These calculated values have been blurred a little, so none is exact.

Turning to Pnma Ca2Ge(001) on I4/mmm Nd2O2Te(101) (remark: 4f levels left out), the approximate r2SCAN+rVV10 with HSE06 band edges conduction-band edge of Ca2Ge above that of Nd2O2Te amounts to 0.74 eV.
The approximate r2SCAN result for the migration barrier height along [0 0 1] of diffusion of Ge-site W via Ge vacancies in rutile germanium oxide (q = -2) is about 4.66 eV.
For the E_F − E_v at the interface for an In contact on GaAs (110) (remark: this method failed a lab check: a barrier's change between two contacts on one III–V crystal; this method failed a lab check: a barrier's change between two nitrides or other such compounds on Si or Ge), the approximate r2SCAN with HSE06 band edges value is 0.62 eV.
The E_F − E_v at the interface for a NiSb contact on H-terminated diamond (100) (remark: this method failed its lab check), according to approximate r2SCAN with HSE06 band edges, is about 0.67 eV.
For the complex formed by substitutional C on the N site and substitutional P on the Si site in sinoite (disilicon dinitride oxide), the binding energy E_b (energy released on pairing) for neutral defects expected from approximate HSE06 is about 4.12 eV.
The approximate HSE06 binding energy E_b (energy released on pairing) for neutral defects for the complex formed by substitutional S on the N site and substitutional Sc on the Ga site in gallium(III) nitride (GaN) is about -0.27 eV.
